Estimated by a model fitted to DFT

At the ML-estimated r2SCAN+rVV10 level, rhombohedral RbLuSe2 (10-14) with a hexagonal Ru (10-10) overlayer (remark: this method failed a lab check: work of separation) shows an ideal work of separation of 1.8 J/m².

At the ML-estimated r2SCAN+rVV10 level, P63/mmc Be(0001) on Fddd RuAl2(001) (remark: this method failed a lab check: work of separation) shows an ideal work of separation of 3.1 J/m².

At the ML-estimated r2SCAN+rVV10 level, CsCl-type NdCd (110) with a cubic LaRu2 (110) overlayer shows an ideal work of separation of 3.2 J/m².

At the ML-estimated r2SCAN+rVV10 level, rock-salt NaI (100) with a cubic Cs2PbCl6 (100) overlayer shows an ideal work of separation of 0.1 J/m².

At the ML-estimated r2SCAN+rVV10 level, cubic Ir (111) with a cubic LaZn (110) overlayer shows an ideal work of separation of 4 J/m².

At the ML-estimated r2SCAN+rVV10 level, tetragonal TmOI (001) with a cubic TbHg (111) overlayer (remark: this method failed a lab check: work of separation) shows an ideal work of separation of 1 J/m².

At the ML-estimated r2SCAN+rVV10 level, monoclinic TaAs2 (20-1) with a bcc Li (110) overlayer shows an ideal work of separation of 2.3 J/m².

At the ML-estimated r2SCAN+rVV10 level, CaCu5-type ThIr5 (0001) with a hexagonal MgB2 (0001) overlayer shows an ideal work of separation of 5.9 J/m².